Properties predicted by machine learning for real and hypothetical materials (not simulated directly)

triclinic disilver dimolybdate, F atom occupying an O lattice site; ML-r2SCAN with HSE06 band edges (remark: further charges may be stable); (+1/0) thermodynamic transition level above the valence band edge 2.2 eV
orthorhombic MgNiGe<sub>3</sub> (Cmmm), neutral Ge vacancy, Ge-rich; ML-r²SCAN; energy of formation 0.9 eV